| Formula | Space group | Theory | Result |
|---|---|---|---|
| V2Ga2Ni8Ir12Rh | C2/m, No. 12 | ML-r2SCAN | intraband plasma frequency 3.15 eV |
| La2Mg3Zn2 | C2/m, No. 12 | ML-r2SCAN | intraband plasma frequency 3.18 eV |
| AgMnTeO6 | P-31c, No. 163 | ML-r2SCAN | intraband plasma frequency 1.49 eV |
| Hf6Co6Si2B | Immm | ML-r2SCAN | intraband plasma frequency 2.10 eV |
| SrZr4Ni2Bi3Sb | P21/m | ML-r2SCAN | intraband plasma frequency 1.98 eV |
| Ba2Zn4GaAl3 | Pm | ML-r2SCAN | intraband plasma frequency 4.46 eV |
| CoZr | Pm-3m, No. 221 | ML-r2SCAN, from the Fermi surface | average plasma frequency 4.94 eV |
| VPd2Au2 | Cm | ML-r2SCAN | intraband plasma frequency 2.92 eV |
| CaNi3ZnAl | P-6m2 | ML-r2SCAN | intraband plasma frequency 4.91 eV |
| BaNi10P6 | Cmce, No. 64 | ML-r2SCAN | intraband plasma frequency 2.17 eV |
| Ba7Ru8O24 | Pm-3m, No. 221 | ML-r2SCAN | intraband plasma frequency 2.29 eV |
| CaLaRu2Ge2 | P4mm, No. 99 | ML-r2SCAN | intraband plasma frequency 2.59 eV |